According to ML-r²SCAN+rVV10 with HSE06 band edges, the I4̄ zinc indium telluride (100)/Pnma barium iodide (001) interface has a barrier height for holes going from ZnIn₂Te₄ to BaI₂ of 0.12 eV.
According to ML-r²SCAN+rVV10 with HSE06 band edges, the Fm3̄m cadmium fluoride (110)/P2₁/c neodymium diselenide (100) interface (remark: 4f levels left out) has a barrier height for holes going from CdF₂ to NdSe₂ of -4.84 eV.
At the ML-r²SCAN+rVV10 with HSE06 band edges level, the Fd3̄m zinc gallate (110)/I4̄2d copper indium telluride (110) interface shows a barrier height for holes going from ZnGa₂O₄ to CuInTe₂ of -3.18 eV.
At the ML-r²SCAN+rVV10 with HSE06 band edges level, the P3̄m1 magnesium iodide (0001)/Imma nickel ferrite (011) [spinel (111)] interface, coincidence cell 3 shows a barrier height for holes going from MgI₂ to NiFe₂O₄ of -0.18 eV.
According to ML-r²SCAN+rVV10 with HSE06 band edges, the I4/mmm strontium peroxide (001)/Fm3̄m calcium fluoride (110) interface has a barrier height for holes going from SrO₂ to CaF₂ of 3.43 eV.
At the ML-r²SCAN+rVV10 with HSE06 band edges level, the R3̄m antimony telluride (0001)/F4̄3m gallium arsenide (111)B interface, coincidence cell 2 shows a barrier height for holes going from Sb₂Te₃ to GaAs of -0.44 eV.
According to ML-r²SCAN+rVV10 with HSE06 band edges, the P3̄m1 hafnium diselenide (0001)/F4̄3m gallium arsenide (110) interface has a barrier height for holes going from HfSe₂ to GaAs of -0.61 eV.
At the ML-r²SCAN+rVV10 with HSE06 band edges level, the P4₁2₁2 tellurium dioxide (101)/P2₁/c tantalum oxynitride (111̄) interface shows a barrier height for holes going from TeO₂ to TaON of -0.55 eV.
At the ML-r²SCAN+rVV10 with HSE06 band edges level, the I4₁/amd BaCu₂O₂(001)/Fd3̄m magnesium indium sulfide (100) interface shows a barrier height for holes going from BaCu₂O₂ to MgIn₂S₄ of 1.44 eV.
According to ML-r²SCAN+rVV10 with HSE06 band edges, the P6₃/m praseodymium bromide (101̄0)/Cmcm La₃TaO₇(110) interface (remark: 4f levels left out) has a barrier height for holes going from PrBr₃ to La₃TaO₇ of -0.29 eV.
According to ML-r²SCAN+rVV10 with HSE06 band edges, the R3̄m NaTlO₂(101̄4)/I4₁/a strontium tungstate (101) interface has a barrier height for holes going from NaTlO₂ to SrWO₄ of 1.16 eV.
At the ML-r²SCAN+rVV10 with HSE06 band edges level, Pnma LaLuO3(100) on R-3m NaLuS2(10-14) shows a barrier height for holes going from LaLuO₃ to NaLuS₂ of -1.36 eV.
According to ML-r²SCAN+rVV10 with HSE06 band edges, the R3̄m boron subphosphide (011̄2)/P4̄m2 InGaAs₂(001) [zincblende (100)] interface has a barrier height for holes going from B₆P to InGaAs₂ of -1.20 eV.
According to ML-r²SCAN+rVV10 with HSE06 band edges, Fm-3m KF(100) on I-42d CuBSe2(101), fit 2 has a barrier height for holes going from KF to CuBSe₂ of -3.71 eV.
At the ML-r²SCAN+rVV10 with HSE06 band edges level, the R3̄m Ba₃As₂O₈(011̄2)/F4̄3m gallium arsenide (110) interface shows a barrier height for holes going from Ba₃As₂O₈ to GaAs of -3.71 eV.
According to ML-r²SCAN+rVV10 with HSE06 band edges, the P3̄m1 hafnium disulfide (0001)/P6₃/mmc potassium bismuthide (0001) interface has a barrier height for holes going from HfS₂ to K₃Bi of -1.44 eV.